Output of a DFT surrogate

ML-r2SCAN+rVV10 predicts that SiAsS in No. 12 has a phonon free energy at 200 K of 29.7 meV atom⁻¹. ML-r2SCAN gives Pd3AgCu3 in No. 176 a reflectance at a wavelength of 633 nm of 62.3 %. ML-r2SCAN+rVV10 shifted to the HSE06 gap gives Hg3PBr3 in Pm a n(589 nm) of 2.74. ML-r2SCAN gives Li2Al2Sb2O9 in No. 165 a volume of 9.89 A^3/atom. ML-r2SCAN+rVV10 predicts that Rb4Ce3ScS8 in P-1 has a separation of the two highest valence bands in the VBM spin channel of 0.003 eV. ML-r2SCAN gives a neutral La vacancy in La3VCo8 in R3m a vacancy-induced change in total magnetic moment of 0.898 μB. ML-r2SCAN+rVV10 and r2SCAN gives Sb2O2(SO4) in P21212 a largest effective e31 of a substrate-clamped film of 0.308 C/m². ML-r2SCAN+U predicts that MgCr2Se4 in No. 227 has a first-order pressure coefficient of the electronic gap of 8 meV/GPa. ML-r2SCAN predicts that Y2PdCuAu4 in No. 38 has an elastic constant C44 of 31.6 GPa. ML-r2SCAN+U and HSE06 gives Fr2CrF5 in No. 123 a frequency of the most intense IR-active phonon of 477 cm^-1. ML-r2SCAN gives Li3Th3CoTe5 in No. 121 an unscreened free-carrier plasma energy ħω_p of 1.67 eV. ML-r2SCAN+U predicts that a neutral Ni monovacancy in Ba2NiPtO6 in No. 166 has a vacancy-induced change in total magnetic moment of -1.552 μB.